A fitted model's guesses for real and hypothetical materials:

Calculations on Ce2Co2Si2C (C2/m) with ML-r²SCAN yield a saturation magnetization of 0.045 T.
Calculations on ZnO(0001)A deposited on Zr₃GeO₈(101) with ML-r2SCAN+rVV10 with HSE06 band edges yield a conduction band discontinuity ΔEc (positive if higher in ZnO) of -2.38 eV.